Machine-learning estimates for possibly hypothetical materials (not calculations).

ML-DFT-HSE06 predicts that K2MoAs2O9 in Cmce has a predicted bandgap of 4.20 eV.

ML-r2SCAN+rVV10 with HSE06 band edges predicts that CaF2(111) with an Ir(111) overlayer has an electron injection barrier of 4.59 eV.

ML-r2SCAN+U predicts that BaGd2CaO5 in Immm, No. 71 (T/K = 300) has a κ_lat without phonon-isotope scattering of 2.67 W/mK.

ML-r2SCAN+rVV10 gives a-Ga0.48Ti0.29Te0.23O1.76 (remark: a learned potential made the glass) an E_form of -2.20 eV/atom.

ML-DFT-r2SCAN predicts that GeB4O7 in Amm2 has a valence-band hole effective mass of 1.49 m_0.

ML-DFT-r2SCAN gives HfAuGa5 in P4/mmm, No. 123 a predicted bandgap of 0.00 eV.

ML-DFT-r2SCAN predicts that Nb2W4Al3Fe3 in P-3m1, No. 164 has a bulk modulus B of 198 GPa.

ML-HSE06 with spin–orbit coupling predicts that the Al0.75Ga0.25As0.8125Sb0.1875/AlSb0.5As0.5 interface on GaAs(001) (remark: this method failed a lab check) has a band offset CBM(AlAs0.5Sb0.5) − CBM(Al0.75Ga0.25As0.8125Sb0.1875) of -0.15 eV.

ML-DFT-r2SCAN gives AgGa5Te8 in P-42m, No. 111 an electronic contribution to the dielectric constant from r2SCAN of 9.9.

ML-r2SCAN+rVV10 with HSE06 band edges gives In-site Sn (Sn_In) in Ba3InS4Br in I4/mcm, No. 140 (remark: further charges may be stable) a (-/0) thermodynamic transition level above the valence band edge of 2.62 eV.

ML-RPBE gives the Al12Ge(02-21) surface in R-3, No. 148 an adsorption energy of atomic hydrogen at the GGA-RPBE level of 0.08 eV.

ML-DFT-r2SCAN predicts that amorphous Zr32Al29La27Hf12 oxide (remark: a learned potential made the glass) has a dielectric constant κ (static) of 19.6.

ML-DFT-r2SCAN gives Gd2ReB6 in Pbam, No. 55 an intraband plasma frequency of 2.12 eV.

ML-DD-RSH-CAM predicts that Pr on Ba's site in Ba2SrTeO6 in R-3 (remark: further charges may be stable; 4f levels left out) has a (0/+) thermodynamic transition level above the valence band edge of 5.74 eV.

ML-DFT-r2SCAN gives CaLaGa3OS6 in P21, No. 4 (remark: without LO-TO splitting) a highest-frequency Γ mode without LO–TO splitting of 604 cm⁻¹.

ML-DFT-HSE06 predicts that Zn-site Y (Y_Zn) in B3 ZnO (remark: further charges may be stable) has a (0/+) thermodynamic transition level above the valence band edge of 2.37 eV.

ML-DFT-r2SCAN predicts that V2CoH6 in I4/mmm has an intraband plasma frequency of 2.62 eV.

ML-DFT-r2SCAN gives amorphous Si54La32Al14 oxide (remark: a learned potential made the glass) an E_form of -3.23 eV/atom.

ML-r2SCAN+U gives BaMnZnCoF9 in C2/c, No. 15 a modulus of rigidity (G) of 27.4 GPa.

ML-r2SCAN+rVV10 predicts that BaAgAuBi2 in P21/m, No. 11 has an intraband plasma frequency of 3.72 eV.

ML-DFT-r2SCAN predicts that Y2ScTiSbAs in P-42m, No. 111 has a ΔH_f of -1.04 eV/atom.

ML-DFT-r2SCAN gives the CePtAl(100) surface in Pnma, No. 62 an E_vac − E_F of 2.45 eV.

ML-DFT-HSE06 gives a-S0.55Ge0.31Sb0.14 (remark: a learned potential made the glass) a predicted energy gap excluding band tails of 2.25 eV.

ML-DFT-HSE06 predicts that Sr2PdAlO6 in I4/m, No. 87 has a predicted bandgap of 0.00 eV.

ML-r2SCAN+U gives Rb4Ba3Si6W4O29 in Cmce, No. 64 a valence-band hole effective mass of 12.5 m_0.

ML-DFT-r2SCAN gives Ba6Bi3As in P21/c, No. 14 (T/K = 300) a κ_lat without phonon-isotope scattering of 0.41 W/mK.

ML-DFT-r2SCAN gives the Cr–V antisite pair in CrVO4 in Pmn21, No. 31 (charge: 0) a close anti-site pair energy of 0.50 eV.

ML-DFT-r2SCAN predicts that amorphous Sn68Ga22C10 oxide (remark: a learned potential made the glass) has a dielectric constant κ (static) of 13.4.

ML-DFT-r2SCAN predicts that a-Si0.35Ti0.27Y0.22Ta0.16O1.97 (remark: a learned potential made the glass) has an E_form of -3.14 eV/atom.

ML-r2SCAN+rVV10 with HSE06 band edges gives a R-3m SnSb2Te4(0001)/Fm-3m PbTe(100) heterostructure a band offset VBM(SnSb2Te4) − VBM(PbTe) of 0.03 eV.

ML-DFT-r2SCAN gives KEu(SO4)2 in C2/c, No. 15 a ΔH_f of -2.13 eV/atom.

ML-DFT-r2SCAN gives Fe5AlSi4 in C2 a modulus of rigidity (G) of 148 GPa.